None of the values below was calculated or measured; each is a machine-learned estimate of what the named method would yield. Some random noise has been added.

Note that the surrogate r2SCAN+rVV10 work of separation after relaxation for a layer of Bi(0001) on a substrate of B-ended aluminium diboride-type ZrB2(0001) with 1 ML of P sandwiched between them (remark: this method has passed no lab check, and failed one on pairs that react) is about 0.95 J/m².
For the relaxed film-substrate work of separation for an interface holding a sheet density of 9.5e14 C atoms per cm² between Ru(0001) and BaO-ended cubic perovskite-type BaZrO3(001) (remark: this method failed a lab check: a work of adhesion's change between two substrates), the surrogate r2SCAN+rVV10 value is 1.36 J/m².
Checked the surrogate r2SCAN relaxed separation work (lower of the values for leaving the impurity on the film or on the substrate) for TiN(001) bonded to NbB(010) (CrB structure) with N at an areal density of 7.2 nm^-2 in between (remark: not checked against measurements) and got about 0.5 J/m².
The predicted relaxed separation work (lower of the values for leaving the impurity on the film or on the substrate) for VN(001) (rock salt structure) coated with Pt(111), with an amount of H equivalent to 1/2 ML at the boundary (remark: this method has passed no lab check, and failed one on pairs that react), using surrogate r2SCAN+rVV10, is 1.4 J/m2.
The surrogate r2SCAN+rVV10 result for the impurity-modified work of separation of Cu(111) bonded to rock salt-type CaO(001) with F at a dose of 2.5e14 cm^-2 in between (remark: this method failed a lab check: a work of adhesion's change between two substrates) is 0.92 J/m².
Based on surrogate r2SCAN+rVV10, the work of separation (relaxed separated slabs minus the joined interface, per unit area, with the impurity on its preferred side) for the Pt(001)/Re-ended ReB2(0001) (rhenium diboride structure) boundary decorated with 8.0e14 atoms/cm² of S (remark: this method has passed no lab check, and failed one on pairs that react) is estimated at 1.4 J/m2.
The table lists the surrogate r2SCAN relaxed separation work for Cu(001) in contact with Al-ended 211 MAX-type V2AlC(0001) across an interface containing P at 0.50 monolayer coverage (remark: not checked against measurements) as 1.6 J/m².
Surrogate r2SCAN+rVV10 work of separation after relaxation for an overlayer of Pb(001) on lithium niobate-type LiNbO3(11-20) with 1.3e15 atoms/cm² of C at the buried interface (remark: this method failed a lab check: a work of adhesion's change between two substrates): about 0.34 J/m².
For the relaxed work of separation (cost per unit area of detaching the film, with the impurity on the more favourable face) of an interface holding 4.1 F atoms per square nanometre between RuAl(110) and Mo2C(111) (ζ-Fe2N structure) (remark: not checked against measurements), surrogate r2SCAN yields 1.66 J/m².
Entry for Bi(0001)/Ta-ended aluminium diboride-type TaB2(0001) with C at a dose of 5.7e14 cm^-2 between film and substrate (remark: not checked against measurements): surrogate r2SCAN work of separation after relaxation = 1.15 J/m².
Property: work of adhesion (energy per area to part the interface into relaxed surfaces, leaving the impurity where the energy is lower); system: the interface between Au(111) and TiN(001) (rock salt structure) containing 3.4 atoms of H per square nanometre (remark: not checked against measurements); surrogate r2SCAN value: 0.8 J/m².
The value we adopt for the surrogate r2SCAN+rVV10 work of separation after relaxation of the Nb(110)/HfN(110) (rock salt structure) junction incorporating an amount of O equivalent to 0.86 ML (remark: this method has passed no lab check, and failed one on pairs that react) is 2.52 J/m².
Question: For an overlayer of Pd(001) on IrO2(110) (rutile structure) with 8.0e14 atoms/cm² of P at the buried interface (remark: not checked against measurements), what is the relaxed separation energy per unit area in surrogate r2SCAN? Answer: 1.9 J/m2.
The predicted relaxed work of separation (cost per unit area of detaching the film, with the impurity on the more favourable face) for the Co(0001)/Al-ended γ-LiAlO2-type LiAlO2(101) interface with N impurities at 1.1e15 cm⁻² (remark: this method failed a lab check: a work of adhesion's change between two substrates), using surrogate r2SCAN+rVV10, is 0.89 J/m2.
The predicted relaxed film-substrate work of separation for the Nb(110)/Ti-ended 211 MAX-type Ti2AlN(0001) interface after the addition of a sheet density of 6.5e14 B atoms per cm² (remark: not checked against measurements), using surrogate r2SCAN, is 5.4 J/m2.
Here the interfacial work of separation (both surfaces relaxed, impurity retained by the one that binds it more strongly) for the RuAl(110)/orthorhombic perovskite-type LaScO3(001) interface with 3.2 F atoms per square nanometre (remark: this method failed a lab check: a work of adhesion's change between two substrates) is given by surrogate r2SCAN+rVV10 as 1.9 J/m2.
System: Pt(111) on GeO2(110) (rutile structure) with Al at an areal density of 12.6 nm^-2 trapped beneath the film (remark: not checked against measurements); functional: surrogate r2SCAN; relaxed adhesion energy (work per area to split the interface, minimized over which surface keeps the impurity): 1.21 J/m².
Q: What is the surrogate r2SCAN relaxed work of separation (impurity left on the energetically preferred surface) for TiN(001) on ilmenite-type MgTiO3(10-14) with 0.38 ML of C where the two meet (remark: not checked against measurements)? A: about 0.81 J/m2.
